Estimates for ideal, clean interfaces

{"formula": "film of CaP(10-10) on NiF2(100)", "xc": "ML-estimated r2SCAN+rVV10", "work of separation [J/m²]": 1.5}
{"formula": "film of NbB(001) on CaO(100)", "xc": "ML-estimated r2SCAN+rVV10", "remark": "this method failed a lab check: work of separation", "work of separation [J/m²]": 1.2}
{"formula": "film of Al(111) on Ni2Ge(001)", "xc": "ML-estimated r2SCAN+rVV10", "work of separation [J/m²]": 3.8}
{"formula": "film of Cu15Si4(100) on SnO2(100)", "xc": "ML-estimated r2SCAN+rVV10", "remark": "this method failed a lab check: work of separation", "work of separation [J/m²]": 1.4}
{"formula": "P63/mcm Ta5N6(0001) on P6222 TaGe2(0001)", "xc": "ML-estimated r2SCAN+rVV10", "work of separation [J/m²]": 3.1}
{"formula": "film of CaAg(010) on NbRh3(100)", "xc": "ML-estimated r2SCAN+rVV10", "work of separation [J/m²]": 2.7}
{"formula": "film of Nb5N6(0001) on Bi2Te2Se(0001)", "xc": "ML-estimated r2SCAN+rVV10", "remark": "this method failed a lab check: work of separation", "work of separation [J/m²]": 1.5}
{"formula": "film of PbSe(100) on RbTbSe2(0001)", "xc": "ML-estimated r2SCAN+rVV10", "work of separation [J/m²]": 0.2}
{"formula": "film of TiO2(101) (I4_1/amd) on Sr2GeSe4(010)", "xc": "ML-estimated r2SCAN+rVV10", "work of separation [J/m²]": 0.7}
{"formula": "film of Pd7Se4(100) on ScB2(11-20)", "xc": "ML-estimated r2SCAN+rVV10", "work of separation [J/m²]": 3.7}
{"formula": "Ni(001) deposited on LaScO3(100)", "xc": "ML-estimated r2SCAN+rVV10", "remark": "this method failed a lab check: a work of adhesion's change between two substrates", "work of separation [J/m²]": 1.8}
{"formula": "film of MgAl2O4(110) on RbI(110)", "xc": "ML-estimated r2SCAN+rVV10", "work of separation [J/m²]": 0.4}
{"formula": "film of CrO2(100) on YAg(111)", "xc": "ML-estimated r2SCAN+rVV10", "work of separation [J/m²]": 3.8}
{"formula": "film of AlInAs2(100) [zincblende (110)] on LiTa3O8(110)", "xc": "ML-estimated r2SCAN+rVV10", "work of separation [J/m²]": 0.7}
{"formula": "film of Ac(111) on Sr4As2O(001)", "xc": "ML-estimated r2SCAN+rVV10", "remark": "this method failed a lab check: work of separation", "work of separation [J/m²]": 0.8}
{"formula": "film of Ti2GaC(0001) on Nb2AlC(0001)", "xc": "ML-estimated r2SCAN+rVV10", "work of separation [J/m²]": 5.3}
{"formula": "film of PtS(101) on Zr3GeO8(001)", "xc": "ML-estimated r2SCAN+rVV10", "work of separation [J/m²]": 0.9}
{"formula": "Pm-3m VTc(111) on P63/mcm Y5Si3(0001)", "xc": "ML-estimated r2SCAN+rVV10", "work of separation [J/m²]": 3.7}
{"formula": "film of SrMg(110) on Cu2ZnSiS4(010)", "xc": "ML-estimated r2SCAN+rVV10", "remark": "this method failed a lab check: work of separation", "work of separation [J/m²]": 1}
{"formula": "film of hexagonal Co(0001) on FeCo(110)", "xc": "ML-estimated r2SCAN+rVV10", "work of separation [J/m²]": 4.9}
{"formula": "film of Cr3Si(111) on TiSi(001)", "xc": "ML-estimated r2SCAN+rVV10", "work of separation [J/m²]": 4.5}
{"formula": "P-3m1 SnSe2(0001) on I-42d MgGeP2(110)", "xc": "ML-estimated r2SCAN+rVV10", "work of separation [J/m²]": 0.3}
{"formula": "film of WN(0001) on YTaO4(001)", "xc": "ML-estimated r2SCAN+rVV10", "remark": "this method failed a lab check: work of separation", "work of separation [J/m²]": 2.4}
{"formula": "P4/mmm MnPd(110) on Pm-3m LaMg(110)", "xc": "ML-estimated r2SCAN+rVV10", "work of separation [J/m²]": 2.6}